Machine-learning estimates, not calculations

Task: estimate the ML-estimated DFT-HSE06 result for a Ta-for-Hf substitution complexed with a W-for-Hf substitution in hafnium oxide (space group Pca2_1, #29).
Answer: binding energy of the complex ((Ta_{Hf}–W_{Hf})′ formed from Ta_{Hf}^× + W_{Hf}′, positive means attraction) 0.36 eV

Task: estimate the ML-estimated DFT-HSE06 result for a N-for-O substitution complexed with the Be interstitial in theta-alumina.
Answer: binding energy of the complex ((N_{O}–Be_{i})^• formed from N_{O}′ + Be_{i}^••, positive means attraction) 2.35 eV